Neither calculated nor measured, every value below is a machine-learned model's estimate of what the named method would find. Some random noise has been added.

For a pair made of an O interstitial defect and a substitutional Sc impurity at the Ca site in fluorite CaF₂, estimated HSE06 hybrid DFT gives the binding energy (energy released on pairing) for neutral pair from neutral constituents as about 5.37 eV.
The estimated HSE06 hybrid DFT result for the binding energy Eb (neutral defects, isolated defects minus complex) of the (S(O) + Y(Ti)) complex in tetragonal strontium titanium trioxide (I4/mcm) is about 0.3 eV.
Applied to MoTe2 monolayer with an adsorbed Cl atom sitting right next to W occupying one Te site, estimated HSE06 hybrid DFT gives the neutral binding energy (referenced to the two isolated neutral defects, positive if pairing is favoured) as about 3.06 eV.
According to estimated HSE06 hybrid DFT, the binding energy (positive if they attract) (between neutral defects) for a substitutional Sn impurity at the Zn site next to the Co interstitial in monoclinic InGaZnO₄ (indium gallium zinc oxide) (P2/m, compositionally ordered alloy) equals -0.6 eV.
The estimated HSE06 hybrid DFT E$_b$ (positive = bound) for neutral pair from neutral constituents for a zinc–selenium defect pair (Zn$_\text{Ga}$–Se$_\text{Sb}$) in GaSb-I is 1.2 eV.
Within estimated HSE06 hybrid DFT, the binding energy (positive if they attract) (between neutral defects) for the H_N–Pt_Al pair in aluminium nitride (AlN) comes to 3.6 eV.
Density functional theory with estimated HSE06 hybrid DFT puts the binding energy (positive if they attract) (between neutral defects) for Niᵢ-Pdᵢ in wurtzite BeO (P6₃mc, #186) at about 2.06 eV.
System: a complex of O substituting for S and P substituting for W (OS–PW) in 2H-tungsten(IV) sulfide (P6_3/mmc); functional: estimated HSE06 hybrid DFT; E_bind (energy released on pairing) for neutral pair from neutral constituents: about 0.0 eV.
With estimated HSE06 hybrid DFT, the association energy (neutral defects, isolated defects minus complex) for the Ag_i–Sr_Sn pair in rutile tin dioxide (P42/mnm) is 3.70 eV.
With the estimated HSE06 hybrid DFT functional, the E$_b$ for neutral defects (positive = bound) for a Se–In defect pair (Se$_{O}$–In$_{Ti}$) in rutile TiO$_2$ works out to 0.8 eV.
In the case of the As(Se)–Coᵢ center in zincblende zinc selenide (F4̄3m), the binding energy of the complex (isolated defects minus complex) for neutral defects from estimated HSE06 hybrid DFT is about 2.4 eV.
Estimated HSE06 hybrid DFT puts the binding energy (positive if they attract) (between neutral defects) for the Sb$_{Se}$-Al$_{W}$ associate in 2H-WSe$_2$ at about 0.7 eV.
The estimated HSE06 hybrid DFT functional places the binding energy (positive if they attract) (between neutral defects) for the silicon–molybdenum complex (Si(O)–Mo(i)) in tetragonal GeO2 at 3.0 eV.
Based on estimated HSE06 hybrid DFT, the E_bind for neutral defects (positive if bound) for the W_Ga–Cl_i pair in zinc-blende gallium(III) antimonide (F-43m) is estimated at 1.88 eV.
In this work, the association energy (isolated defects minus complex) for neutral pair from neutral constituents for the (Se$_{C}$ + Ti$_{i}$) complex in diamond (C) at the estimated HSE06 hybrid DFT level is 1.15 eV.
Method: estimated HSE06 hybrid DFT; property: Eb for neutral pair from neutral constituents (positive means attraction); structure: a Si atom occupying a S lattice site complexed with interstitial Al in zincblende zinc sulfide; value: 5.2 eV.
